Surrogate-model predictions

{"compound": "3C-silicon carbide", "space_group": "F-43m, cubic", "system": "pair made of O substituting for C and Pt substituting for C (O_C–Pt_C)", "method": "ML-predicted HSE06 hybrid DFT", "pair binding energy (energy released on pairing) for O_C^{+1} + Pt_C^{-1} ⇌ (O_C-Pt_C)^{0} [eV]": 2.2}